Surrogate-model predictions

[ML-HSE06] Hf0.5Zr0.5O2 in hafnia's polar orthorhombic form, with Hf and Zr in alternate (001) planes, 1NN complex of interstitial K with N at a site normally held by O: fixed-charge binding energy for N_O(-1) + K_i(-1) → N_O–K_i(-2) = 0.12 eV
[ML-estimated HSE06] silicon, nearest-neighbour configuration of an extra Mn atom between lattice sites and the Zn_Si substitutional defect: binding energy (positive if they attract) (Zn_Si(-1) + Mn_i(+2) → Zn_Si–Mn_i(+1)) = 2.03 eV
[ML-predicted HSE06] α-quartz SiO2, P on the O sublattice and a single Hf atom replacing Si on neighbouring sites: binding energy of the +2 complex = 1.68 eV
[ML-predicted HSE06] zinc-blende GaSb, C_i defect immediately neighbouring one N atom in an interstitial position: binding energy (positive if they attract) (between neutral defects) = 1.36 eV
[estimated HSE06] cubic diamond (C), nearest-neighbor pair of a Cu_i interstitial and tin on the carbon site: binding energy of the pair in charge state 0 = 0.05 eV
[surrogate DFT-HSE06] β-Si3N4 [P63/m], vacancy of Si next to interstitial vanadium (V, which isn't a vacancy): association energy for neutral pair from neutral constituents (positive = bound) = 8.61 eV
[estimated HSE06] h-BN, Mg_B substitution paired with sodium replacing a boron atom: binding energy associated with Mg_B(-1) + Na_B(-2) → Mg_B–Na_B(-3) = -0.99 eV
[surrogate HSE06] bixbyite In2O3 [Ia-3], Ge_In-Cu_i complex: binding energy (positive if they attract) (Ge_In(+1) + Cu_i(+2) → Ge_In–Cu_i(+3)) = -0.39 eV
[ML-estimated HSE06] wurtzite ZnO [P63mc], C at an O site next to a Sr atom occupying a Zn site: binding energy of the complex formed via C_O(-1) + Sr_Zn(0) → C_O–Sr_Zn(-1) = -0.1 eV
[ML-estimated HSE06] wurtzite GaN, Cu_i interstitial next to a gallium interstitial: binding energy (positive if they attract) (Cu_i(+1) + Ga_i(+1) → Cu_i–Ga_i(+2)) = 0.75 eV
[ML-predicted HSE06] bixbyite Y2O3, Se on O's site next to Si on Y's site: binding energy (positive if they attract) (Se_O(0) + Si_Y(-1) → Se_O–Si_Y(-1)) = 1.3 eV
[ML-HSE06] cubic BAs [F-43m], C substituting for As next to the Zn-on-B substitution: binding energy (positive if they attract) (between neutral defects) = 1.32 eV
[surrogate HSE06] monoclinic HfO2 [P21/c], Ti in place of one Hf atom beside Ta replacing a Hf atom: binding energy associated with Ta_Hf(+1) + Ti_Hf(0) → Ta_Hf–Ti_Hf(+1) = 0.08 eV
[ML-estimated HSE06] InGaZnO4 [P2/m], B_Zn-P_Zn complex, an ordered alloy: binding energy (positive if they attract) (B_Zn(+1) + P_Zn(+1) → B_Zn–P_Zn(+2)) = 0.22 eV
[surrogate HSE06] orthorhombic Si2N2O, Cd on Si's site next to S on O's site: complex binding energy with E_F at the valence band's top = 4.47 eV
[ML-estimated HSE06] hafnon, HfSiO4, Ba on the Si site paired with Na on the Hf site: energy gain upon Ba_Si(-2) + Na_Hf(-3) → Ba_Si–Na_Hf(-5) = -1.43 eV
[surrogate HSE06] α-Al2O3, La on Al's site next to Mo on Al's site: binding energy (attraction positive) for La_Al(0) + Mo_Al(-2) → La_Al–Mo_Al(-2) = 0.62 eV
[ML-estimated HSE06] zinc-blende GaAs, Br_As-V_As complex: binding energy associated with Br_As(+2) + v_As(+1) → Br_As–v_As(+3) = -0.14 eV
[ML-predicted HSE06] zinc-blende InP, Sc_In-V_P pair: binding energy (positive if they attract) (Fermi level at mid-gap) = 0.15 eV
[surrogate HSE06] 2H-WSe2 [P63/mmc], complex of the Ta_W substitutional defect and the Al-on-W substitution at nearest-neighbour separation: neutral binding energy = 0.3 eV
[estimated HSE06] periclase (MgO), substitutional La on the Mg sublattice next to Sb on the Mg site: fixed-charge binding energy (q = +2) = -0.25 eV
[estimated HSE06] cubic ZnS, Mg-on-Zn substitution paired with the Ti-on-Zn substitution at nearest-neighbour distance: binding energy (positive if they attract) (Mg_Zn(0) + Ti_Zn(+1) → Mg_Zn–Ti_Zn(+1)) = 0.08 eV
[ML-estimated HSE06] w-AlN, Ge on the Al site next to a Na atom occupying an Al site: binding energy when E_F lies at the conduction band's bottom = -0.5 eV
[ML-predicted HSE06] rutile GeO2, one As atom in place of a host O atom as a nearest neighbour of Ti substituting for Ge: complex binding energy, As_O(-1) + Ti_Ge(0) → As_O–Ti_Ge(-1) = -0.1 eV